Estimates, from a fitted model

Columns: ML-estimated volume per atom [Å³]; ML-estimated total thermal conductivity [W/(m K)]; ML-estimated characteristic Debye temperature [kelvin]; ML-estimated enthalpy of formation [eV atom⁻¹]
GdKZnTe3 is 33.2, 0.94, 160, -1.2
Fe2.86B0.14Sn is 13.69, 9.0, 315, -0.02
LiSm<sub>2</sub>TiO<sub>6</sub> is 11.85, 2.21, 449, -3.4
AlFeCuO<sub>4</sub> [Imma] is 9.94, 6.4, 594, -2.1
NaCoAs2S7 is 22.2, 1.52, 236, -0.39
SnSi3C2N2O9 is 15.61, 4.34, 415, -2.0
Ta<sub>3</sub>Ag is 17.80, 13.8, 232, 0.10
CeAsO is 19.14, 2.55, 308, -2.6
Sm(RuSb<sub>3</sub>)<sub>4</sub> is 23.3, 2.30, 262, -0.35
GdAsO3 [Pnma] is 13.51, 2.42, 358, -2.7
CsEuAs<sub>4</sub>O<sub>12</sub> [P2<sub>1</sub>] is 15.44, 2.77, 306, -1.9
CaAl2P2 is 21.2, 9.3, 471, -0.9
Gd0.95Lu0.05Sb is 30.0, 3.01, 227, -1.2
Mg<sub>2</sub>Ni<sub>12</sub>Si<sub>7</sub> is 12.02, 15.0, 442, -0.53
Cd<sub>0.92</sub>Cu<sub>0.08</sub>S is 23.8, 3.63, 221, -0.71
LaZnCo<sub>5</sub>O<sub>10</sub> is 10.31, 4.78, 488, -1.8